Machine-learning estimates, not calculations

cubic Nb(110) on a cubic ZnSe(111)A substrate by ML-predicted r²SCAN+rVV10 (remark: this method failed a lab check: work of separation) -> work of separation 1.9 J/m²
Fm-3m Pt(100) on Fm-3m Rb2TeCl6(100) by ML-predicted r²SCAN+rVV10 (remark: this method failed a lab check: work of separation) -> work of separation 0.5 J/m²
R-3m PdCoO2(01-12) on Pm-3m TbMg(100) by ML-predicted r²SCAN+rVV10 -> work of separation 4 J/m²
hexagonal TaB<sub>2</sub>(10-11) on an orthorhombic ZrO<sub>2</sub>(110) substrate by ML-predicted r²SCAN+rVV10 (remark: this method failed a lab check: work of separation) -> work of separation 1.6 J/m²
cubic TmIn<sub>3</sub>(111) on a 6H SiC(0001)B substrate by ML-predicted r²SCAN+rVV10 (remark: this method failed a lab check: work of separation) -> work of separation 3.2 J/m²
cubic CuAu<sub>3</sub>(110) on a tetragonal TaP(001) substrate by ML-predicted r²SCAN+rVV10 -> work of separation 3.8 J/m²
hexagonal Zn(0001) on a cubic YbHg(111) substrate by ML-predicted r²SCAN+rVV10 -> work of separation 1.6 J/m²
orthorhombic V<sub>2</sub>C(110) on an orthorhombic OsP<sub>2</sub>(010) substrate by ML-predicted r²SCAN+rVV10 (remark: this method failed a lab check: work of separation) -> work of separation 4.4 J/m²
cubic ZrN(100) on a cubic PtSn<sub>2</sub>(110) substrate by ML-predicted r²SCAN+rVV10 -> work of separation 1.6 J/m²
Pm-3n Mo3Ga(110) on F-43m CuI(110) by ML-predicted r²SCAN+rVV10 (remark: this method failed a lab check: work of separation) -> work of separation 2 J/m²
tetragonal TiAl(001) on a cubic Fe<sub>4</sub>N(100) substrate by ML-predicted r²SCAN+rVV10 -> work of separation 4.8 J/m²
Cr(110) coating on Li<sub>2</sub>O(111) (antifluorite structure) by ML-predicted r²SCAN+rVV10 (remark: this method failed a lab check: a work of adhesion's change between two substrates) -> work of separation 0.6 J/m²